ML estimates (not simulated directly):

| Compound | Symmetry | Functional | Predicted energy band gap [eV] |
|---|---|---|---|
| Sc4Ta5C4O5 | I4mm | ML-DFT-r2SCAN | 0.00 |